{"formula": "CuAuRb2O4", "sg": "No. 187", "xc": "ML-r²SCAN", "remark": "without LO-TO splitting", "highest optical phonon frequency at Γ [cm^-1]": 706}
{"formula": "Pa2SnTe4S2", "sg": "No. 2", "xc": "ML-HSE06", "electronic dielectric constant": 11}